A fitted model's guesses (not calculations):

Calculations on C2 BaTi2O5(001) on I41/amd Mg2NF(001) with ML-r2SCAN+rVV10 with HSE06 band edges yield a ΔE_v (BaTi2O5 relative to Mg2NF) of -1.8 eV.